Rb2Pb3Cl8 [C2/m, No. 12] was studied in ML-r2SCAN+rVV10, where its formation energy per atom equals -1.66 eV atom⁻¹.
Within ML-HSE06 with spin–orbit coupling, In0.875Ga0.125As/ZnS0.25Te0.75 on InP(001) (remark: this method failed a lab check) is found to have a barrier height for electrons going from In0.875Ga0.125As to ZnS0.25Te0.75 of 1.16 eV.
BeZn3Hg4Te4Se4 [I2_12_12_1, No. 24] was studied in ML-r2SCAN, where its bulk modulus B_0 equals 50.7 GPa.
Within ML-r2SCAN, InGaAs2(110) covered by yttrium dicarbide is found to have an energy per unit interface area of -0.21 J/m².
Mg2Mn3O8 [C2/m] was studied in ML-r2SCAN, where its m_h* equals 4.8 m0.
the MgS0.5625Se0.4375–Al0.6875Ga0.3125As0.875Sb0.125 heterointerface, strained to In0.1875Ga0.8125As (001) was studied in ML-HSE06 with spin–orbit coupling (remark: this method failed a lab check), where its barrier height for holes going from MgS0.5625Se0.4375 to Al0.6875Ga0.3125As0.875Sb0.125 equals -2.08 eV.
An Al substitutional on Sr in cubic perovskite SrSiO3 was studied in an ML model of the study of a defect (r2SCAN, against HSE06's band edges, with one trapped carrier's self-interaction removed) (remark: further charges may be stable), where its defect formation enthalpy at mid-gap E_F under the growth conditions most favourable to the defect equals 1.84 eV.
amorphous gallium bismuth tungsten aluminum oxide (Bi/(Ga+Bi+W+Al) = 0.26, W/(Ga+Bi+W+Al) = 0.12, Al/(Ga+Bi+W+Al) = 0.05) was studied in ML-r2SCAN with HSE06's shift (remark: a learned potential made the glass; this method failed a lab check), where its estimated Tauc band gap equals 3.90 eV.
Within ML-r2SCAN+rVV10, monolayer PtS2 on V(110) is found to have a work per unit area to rigidly separate the interface of 5.02 J/m².
the (010) HfZn2SnCO8 surface [P-1, No. 2] (from the bulk band edges) was studied in ML-HSE06, where its E_vac − E_VBM equals 8.15 eV.
Within ML-r2SCAN, a-HfO2 covered by Os3Y (remark: a learned potential made the glass; this method failed a lab check) is found to have an effective work function (EWF) of 3.61 eV.
amorphous BAlYON (32.2 at.% B, 6.3 at.% Al, 3.8 at.% Y, 46.2 at.% O and 11.5 at.% N) was studied in ML-r2SCAN (remark: a learned potential made the glass), where its static k value equals 5.98.
Within ML-r2SCAN with HSE06 band edges, gallium nitride (10-10) covered by tetraberyllium boride (remark: this method failed a lab check) is found to have an E_c − E_F at the interface of 0.67 eV.
P6_3/mmc magnesium(0001)/P-4m2 AlGaAs2(100) [zincblende (110)] was studied in ML-r2SCAN+rVV10 with HSE06 band edges (remark: this method failed a lab check), where its E_c − E_F at the interface equals 0.84 eV.
Pm-3m TmTl(100)/P-1 HZO(001) [baddeleyite (001)] was studied in ML-r2SCAN+rVV10 with HSE06 band edges (remark: this method failed a lab check; 4f levels left out), where its E_c − E_F at the interface equals 0.68 eV.
amorphous SiTaAlON (18 at.% Si, 10.6 at.% Ta, 6.7 at.% Al, 49.2 at.% O and 15.5 at.% N) was studied in ML-r2SCAN (remark: a learned potential made the glass), where its energy of formation equals -2.42 eV atom⁻¹.
Pt5Be4Zn [P4/mmm, No. 123] was studied in ML-r2SCAN, where its estimated band gap E_g equals 0.00 eV.
Li4HV5O15 [P-1, No. 2] was studied in ML-r2SCAN, where its m_h* equals 11.2 m0.
Within ML-r2SCAN, SrRhBi [Pnma, No. 62] is found to have a plasma frequency of 3.19 eV.
Paired La-on-Sn and Sn-on-La antisites in Na2La2Sn2Pb4Se5S5 [Cm, No. 8] (charge: 0) was studied in ML-r2SCAN, where its defect formation energy E_form of a closely spaced antisite pair equals -0.10 eV.
AlGaN2(10-10) covered by WIr was studied in ML-r2SCAN with HSE06 band edges (remark: this method failed a lab check), where its E_c − E_F at the interface equals 2.03 eV.
Ir and Ge on each other's sites in IrGe2 [Fm-3m] (charge: 0) was studied in ML-r2SCAN, where its defect formation energy E_form of a closely spaced antisite pair equals 1.95 eV.
a Fm-3m terbium arsenide (100)/Im-3m tungsten(110) junction, fit 2 was studied in ML-r2SCAN+rVV10 (remark: this method failed a lab check), where its work of separation per unit area equals 2.53 J/m².
BaSr2Ag3As3 [P3m1] was studied in ML-r2SCAN, where its estimated band gap E_g equals 0.21 eV.